crystal & symmetry & method & conduction-band density-of-states effective mass [m_e] \\
\hline
RbNaZrTe3 & Fdd2, No. 43 & ML-r2SCAN+rVV10 & 1.89 \\
ZrTi3O8 & P-1, No. 2 & ML-DFT-r2SCAN & 7.5 \\
K14Mn2O9 & P-3, No. 147 & ML-r2SCAN+U & 0.42 \\
CsK2Mn(AsO4)2 & C2/m, No. 12 & ML-r2SCAN+U & 8.4 \\